Learned estimates of DFT results for known or invented materials (not simulated directly)

Compound, Symmetry, System, Method, Remark, Result
Li2VO2N, Cmc2_1, at T = 300 K, ML-r²SCAN, -, median heat-carrier speed 3.76 km/s
P63mc CdBr2(0001) [4H polytype] on P42/mnm Bi2MgO6(110), -, -, ML-r2SCAN+rVV10, -, interface dipole potential -0.78 eV
wurtz-stannite Cu2HgSiS4, -, -, ML-r²SCAN, -, elastic constant C44 25.9 GPa
NaBiO3(0001) [R-3] covered by W2C(101) [Pbcn], -, -, ML-r2SCAN+rVV10 with HSE06 band edges, this method failed a lab check, hole barrier height 3.26 eV
Al6Zn5CuPd16, P6/mmm, -, ML-r²SCAN, -, Im ε_inter at ħω = 1.5 eV 17.9
Ge4NbN4, I4/m, -, ML-r²SCAN, -, vibrational free energy F_vib at T = 298 K 34 meV atom⁻¹
Fe12Cu3Bi3As4O34, Cmcm, -, ML-r2SCAN+U shifted to the HSE06 gap, -, Abbe's number 10.3
Ti6Mo5Ga, Immm, -, ML-r²SCAN, -, reflectance at 450 nm 53.8 %